Machine-learned estimates follow: all values approximate what the named method would give, and none is a calculation or measurement. Some random noise has been added.

The trapping energy (energy released when the neutral cluster binds one more neutral interstitial) that surrogate HSE06 assigns to the complex formed when the Na interstitial joins the dopant-decorated vacancy Bi3V in Si (Fd-3m) is 1.4 eV.
For In2O3 (Ia-3) with Sn substituting for In sitting right next to Ni at an interstitial site, the defect binding energy (pair and separate parts all uncharged, positive means bound) expected from surrogate HSE06 is -0.1 eV.
Result for a vacant site bordered by two N in substitutional positions in Ge (Fd-3m) with one Zr atom in an interstitial position attached, surrogate HSE06 level, neutral-interstitial binding energy: 4.6 eV.
The trap binding energy (last interstitial only, all species neutral, positive if trapped) that surrogate HSE06 assigns to interstitial Ti attached to a complex of one vacancy and three P on adjoining lattice sites in germanium is 3.3 eV.
For a system consisting of a defect pair in monolayer MoS2 with the Sc adatom next to the In-on-Mo substitution, the surrogate HSE06 complex binding energy (sum of the two neutral formation energies minus that of the neutral pair) is 2.68 eV.
The predicted work of separation after relaxation for MoO2(-101) (tugarinovite structure) coated with Pd(111), with 0.77 ML of Al at the boundary (remark: not checked against measurements), using surrogate r2SCAN, is 1.4 J/m2.
Going by surrogate HSE06, the trap binding energy (last interstitial only, all species neutral, positive if trapped) for O at an interstitial site held at the GaV complex in Ge (Fd-3m) should be about 1.99 eV.
For an extra Pd atom between lattice sites at the junction of YCu2 and SiGe(001) (remark: an idealized interface), we find the surrogate r2SCAN segregation energy (minimum dopant energy over interface sites minus its energy within the semiconductor) to be -2.64 eV.
For SiGe, ordered as zinc blende (the real alloy is random) with F at a site normally held by Ge sitting right next to Sr on the Si sublattice, surrogate HSE06 gives the pair stabilization energy (energy saved by combining two neutral defects into a neutral complex) as 3.6 eV.
The surrogate HSE06 pairwise binding energy for a defect pair in zinc-blende InP with the Pt_i defect next to one Nb atom in an interstitial position (remark: all defects neutral) is 1.2 eV.
For reference, the surrogate HSE06 defect-pair binding energy (all species neutral, positive for attraction) for BAs (F-43m) containing substitutional Mo on the B site and the B interstitial as nearest neighbours is about 1.34 eV.
Turning to the MoNi4 (relaxed from COD 1523776)/Si(111) heterointerface hosting Pd at an interstitial site (remark: an idealized interface), the surrogate r2SCAN interface segregation energy (lowest-energy interface site minus semiconductor bulk site) amounts to about -1.3 eV.
In the case of the NiAl(110)-on-FeB-type TiB(101) interface carrying 0.58 ML of B (remark: not checked against measurements), the work of adhesion (energy per area to part the interface into relaxed surfaces, leaving the impurity where the energy is lower) from surrogate r2SCAN is 2.9 J/m².
Surrogate HSE06 | B at an interstitial site trapped by a vacant site bordered by three Te in substitutional positions in silicon | sequential binding energy (energy with which the preformed neutral cluster holds one further neutral interstitial) | about 1.5 eV
Note that the surrogate HSE06 defect-pair binding energy (all species neutral, positive for attraction) for a single Pd interstitial directly beside one P atom in place of a host O atom in α-quartz SiO2 is about 5.31 eV.
We report the surrogate r2SCAN interfacial segregation energy for a single Au interstitial at the Si(111) face beneath a layer of Mo3Si (remark: an idealized interface) as -1.4 eV.
The table lists the surrogate HSE06 binding energy (neutral pair relative to its separate neutral parts, positive if bound) for one Si atom in place of a host O atom and one Ni atom in an interstitial position side by side in α-Al2O3 as 5.1 eV.
Within the surrogate HSE06 approximation, the trap binding energy (last interstitial only, all species neutral, positive if trapped) for one Cr atom in an interstitial position added to a cluster of one P substituted next to a vacancy in silicon takes the value about 3.18 eV.
